Surrogate-model predictions

surrogate DFT-HSE06 predicts that Ti on Mg's site next to interstitial N in MgO (space group Fm-3m) has a binding energy (positive if they attract) (Ti_Mg(+1) + N_i(0) → Ti_Mg–N_i(+1)) of 1.84 eV. estimated DFT-HSE06 predicts that Ba on Sn's site next to Be on Sn's site in alpha-SnO (space group P4/nmm) has a binding energy (positive if they attract) (between neutral defects) of 0.61 eV. estimated DFT-HSE06 predicts that the Al_{Hf}–Ti_{Zr} pair in monoclinic HfZrO4 (space group Pc, No. 7) (ordered alloy) has a binding energy (positive if they attract) (Al_Hf(0) + Ti_Zr(0) → Al_Hf–Ti_Zr(0)) of 0.18 eV. estimated DFT-HSE06 gives B on Si's site next to interstitial Cl in diamond cubic Si (space group Fd-3m) a binding energy (positive if they attract) (Fermi level at mid-gap) of 0.77 eV. surrogate DFT-HSE06 gives Si on N's site next to Sn on Al's site in wurtzite AlN (space group P63mc) a binding energy (positive if they attract) (between neutral defects) of 3.69 eV. ML-estimated DFT-HSE06 predicts that Sr on Hf's site next to interstitial K in monoclinic HfO2 (space group P21/c) (remark: shallow levels aren't counted) has a transition level above valence band (+2/+1) of 0.31 eV. surrogate DFT-HSE06 predicts that the In_{Ga}–Re_{Ga} pair in β-Ga2O3 (space group C2/m, No. 12) has a binding energy (positive if they attract) (between neutral defects) of 0.03 eV. ML-predicted DFT-HSE06 predicts that the Sn_{Si}–Zn_{Si} pair in alpha-quartz SiO2 has a binding energy (positive if they attract) (Sn_Si(0) + Zn_Si(-2) → Sn_Si–Zn_Si(-2)) of 0.08 eV. ML-predicted DFT-HSE06 predicts that the Ga_{La}–Ta_{La} pair in hexagonal La2O3 (space group P-3m1, No. 164) has a binding energy (positive if they attract) (Ga_La(+1) + Ta_La(+2) → Ga_La–Ta_La(+3)) of 0.18 eV. ML-estimated DFT-HSE06 gives the C_{Al}–Ta_{Al} pair in zinc-blende AlAs (remark: shallow levels aren't counted) a transition level above valence band (+2/+1) of 0.87 eV. estimated DFT-HSE06 gives the Pt_{Ge}–V_{Ge} pair in diamond-cubic Ge (space group Fd-3m, No. 227) a binding energy (positive if they attract) (between neutral defects) of 1.65 eV. ML-predicted DFT-HSE06 predicts that the Mg_{Zn}–Cr_{i} pair in monoclinic InGaZnO4 (space group P2/m, No. 10) (ordered alloy) has a binding energy (positive if they attract) (Mg_Zn(0) + Cr_i(+3) → Mg_Zn–Cr_i(+3)) of -0.01 eV. estimated DFT-HSE06 predicts that the C_{O}–Sb_{Hf} pair in zircon-type HfSiO4 has a binding energy (positive if they attract) (between neutral defects) of 2.96 eV. estimated DFT-HSE06 gives the Sr_{In}–W_{Ga} pair in CuAu-I ordered InGaAs2 (ordered alloy) a binding energy (positive if they attract) (Fermi level at mid-gap) of 0.42 eV. surrogate DFT-HSE06 predicts that the Al_{Si}–Ni_{i} pair in 4H-SiC has a binding energy (positive if they attract) (Al_Si(-1) + Ni_i(0) → Al_Si–Ni_i(-1)) of 0.26 eV. ML-DFT-HSE06 predicts that the N_{O}–P_{O} pair in cuprite Cu2O has a binding energy (positive if they attract) (Fermi level at the valence band's top) of 1.33 eV. ML-DFT-r2SCAN gives vacancy-mediated O diffusion on the Ta sublattice in WC-type TaN (space group P-6m2, No. 187) a migration barrier of 4.21 eV. estimated DFT-r2SCAN predicts that Pd_{i} migration in bixbyite Y2O3 (space group Ia-3, No. 206) (q = +3) has a migration barrier of 1.67 eV. ML-estimated DFT-HSE06 gives the As_{O}–Mg_{Sr} pair in tetragonal SrTiO3 a binding energy (positive if they attract) (between neutral defects) of 0.51 eV. surrogate DFT-HSE06 predicts that the I_{Sb}–V_{Ga} pair in zinc-blende GaSb has a binding energy (positive if they attract) (Fermi level at mid-gap) of 1.91 eV. ML-estimated DFT-HSE06 predicts that the Al_{Zn}–As_{Zn} pair in wurtzite ZnO (space group P6_3mc, No. 186) (remark: shallow levels aren't counted) has a transition level above valence band (+4/+3) of 0.77 eV. ML-predicted DFT-HSE06 gives the Ba_{Al}–N_{O} pair in rhombohedral LaAlO3 a binding energy (positive if they attract) (Fermi level at the valence band's top) of 0.91 eV. ML-DFT-r2SCAN gives vacancy-mediated Sr diffusion on the B sublattice in zinc-blende BAs (space group F-43m, No. 216) (q = +2) a migration barrier of 3.76 eV. estimated DFT-r2SCAN gives Cr_{i} migration in garnet Y3Al5O12 (space group Ia-3d, No. 230) (q = +2) a migration barrier of 0.83 eV. ML-DFT-HSE06 gives the In_{B}–La_{B} pair in h-BN a binding energy (positive if they attract) (In_B(0) + La_B(+1) → In_B–La_B(+1)) of 0.92 eV. ML-estimated DFT-HSE06 predicts that the F_{As}–Se_{As} pair in ZB GaAs has a binding energy (positive if they attract) (F_As(-2) + Se_As(+1) → F_As–Se_As(-1)) of 1.02 eV. ML-predicted DFT-r2SCAN predicts that Ta migration by the interstitial mechanism in Al2O3 (space group C2/m) (θ-phase, charge +3) has a migration barrier of 1.75 eV. estimated DFT-HSE06 predicts that Ga on In's site next to Ta on In's site in bixbyite In2O3 (space group Ia-3) has a binding energy (positive if they attract) (between neutral defects) of 0.12 eV. surrogate DFT-HSE06 predicts that Au on C's site next to O on C's site in C (space group Fd-3m) (remark: shallow levels aren't counted) has a transition level above valence band (+1/0) of 1.28 eV. ML-estimated DFT-r2SCAN predicts that La migration by the interstitial mechanism in ZnSe (space group F-43m) (zinc-blende, charge +3) has a migration barrier of 1.33 eV. ML-predicted DFT-r2SCAN predicts that vacancy-mediated W diffusion on the Si sublattice in orthorhombic NiSi (space group Pnma, No. 62) has a migration barrier of 1.87 eV. ML-predicted DFT-HSE06 gives the Ti_{Ga}–Ti_{Ga} pair in wurtzite GaN (space group P6_3mc, No. 186) (remark: shallow levels aren't counted) a transition level above valence band (+2/+1) of 2.23 eV.